Surrogate-model predictions for real and hypothetical materials (not first-principles results).

According to ML-r2SCAN, Mn5Rh4Cu [P4/mmm, tetragonal] has an Im ε_inter at ħω = 3 eV of 15. At the ML-r2SCAN level, UCo2SiN [P-43m, cubic] shows an Im ε_inter at ħω = 3 eV of 13. At the ML-r2SCAN level, AlCuGe6 [C2/m, monoclinic] shows an Im ε_inter at ħω = 3 eV of 21. At the ML-r2SCAN level, Mo2Zn2Al7 [P212121, orthorhombic] shows an Im ε_inter at ħω = 3 eV of 21. According to ML-r2SCAN, Hf4CrC3P2 [P-3m1, trigonal] has an Im ε_inter at ħω = 3 eV of 13. According to ML-r2SCAN, Pd4Pt3Ni2 [C2/m, monoclinic] has an Im ε_inter at ħω = 3 eV of 11. At the ML-r2SCAN level, Mg6Cu2Zn [Immm, orthorhombic] shows an Im ε_inter at ħω = 3 eV of 4.4. At the ML-r2SCAN level, Sr2Pt4AuSb3 [P-4m2, tetragonal] shows an Im ε_inter at ħω = 3 eV of 9. According to ML-r2SCAN, Pd7InAs2 [I4/mmm, tetragonal] has an Im ε_inter at ħω = 3 eV of 10. At the ML-r2SCAN level, SnIr3Te5 [P2/m, monoclinic] shows an Im ε_inter at ħω = 3 eV of 18. At the ML-r2SCAN level, Ti3Rh2Pd2 [C2/m, monoclinic] shows an Im ε_inter at ħω = 3 eV of 26. According to ML-r2SCAN, Ba3Ta2O7 [I4/mmm] has an Im ε_inter at ħω = 3 eV of 0.34. At the ML-r2SCAN level, Y12Ti3Ni5W10 [P-1, triclinic] shows an Im ε_inter at ħω = 3 eV of 16. At the ML-r2SCAN level, Na2HfMg3Al6Cu24 [P3m1, trigonal] shows an Im ε_inter at ħω = 3 eV of 10. According to ML-r2SCAN, Mg2AuZn3 [Fmmm, orthorhombic] has an Im ε_inter at ħω = 3 eV of 10. At the ML-r2SCAN level, Zr4NbIr3 [P-1, triclinic] shows an Im ε_inter at ħω = 3 eV of 17. According to ML-r2SCAN, BaCuSn [P21/c, monoclinic] has an Im ε_inter at ħω = 3 eV of 10. At the ML-r2SCAN level, V6Mo3Ru [P21/m, monoclinic] shows an Im ε_inter at ħω = 3 eV of 25. At the ML-r2SCAN level, SrAlPd8B2 [P6/mmm, hexagonal] shows an Im ε_inter at ħω = 3 eV of 10. At the ML-r2SCAN level, PbZr3O [Pm-3m] shows an Im ε_inter at ħω = 3 eV of 13. At the ML-r2SCAN level, AgAsTeS [Pm, monoclinic] shows an Im ε_inter at ħω = 3 eV of 14. According to ML-r²SCAN+rVV10, SrAu3As2 [C2/m, monoclinic] has an Im ε_inter at ħω = 3 eV of 14. According to ML-r2SCAN, PuV2Te5 [P63/mmc] has an Im ε_inter at ħω = 3 eV of 11. According to ML-r2SCAN, ZrCu5 [I4/mmm] has an Im ε_inter at ħω = 3 eV of 14. At the ML-r2SCAN level, BaNi2Zn [Pmmn] shows an Im ε_inter at ħω = 3 eV of 10. According to ML-r2SCAN, Ca2Pt3Ge2 [Pmc21, orthorhombic] has an Im ε_inter at ħω = 3 eV of 11. At the ML-r2SCAN level, MgRhW [P6222, hexagonal] shows an Im ε_inter at ħω = 3 eV of 19. At the ML-r2SCAN level, MgTiCoNi [F-43m, cubic] shows an Im ε_inter at ħω = 3 eV of 18. According to ML-r2SCAN, ZrPdZn2 [Fm-3m, cubic] has an Im ε_inter at ħω = 3 eV of 12. According to ML-r2SCAN, Ta7Mo [C2/m, monoclinic] has an Im ε_inter at ħω = 3 eV of 17. At the ML-r2SCAN level, Fe2Zr6Pd3Ag [P4/mmm, tetragonal] shows an Im ε_inter at ħω = 3 eV of 12. According to ML-r2SCAN, Zr8Mn3Al9Pt4 [Immm] has an Im ε_inter at ħω = 3 eV of 14.